At the ML-HSE06 + SOC level, the interface of Al0.375Ga0.625As with In0.25Ga0.75P, (001) orientation, at the in-plane lattice constant of In0.125Ga0.875As shows a predicted band gap E_g of Al0.375Ga0.625As of 1.70 eV. According to ML-HSE06 + SOC, the interface of Si0.03125Ge0.96875 with Ge, (001) orientation, at the in-plane lattice constant of Si has a predicted band gap E_g of Si0.03125Ge0.96875 of 0.478 eV.